Machine-learning estimates, not calculations

ML-predicted r2SCAN+rVV10 run on Fm-3m Cu (100) deposited on Pm-3m KMgH3 (100) (remark: this method failed a lab check: work of separation) finished: work of separation = 0.69 J/m²
ML-predicted r2SCAN+rVV10 run on Fm-3m Ag (111) deposited on Pnma MoGe2 (100) finished: work of separation = 2.05 J/m²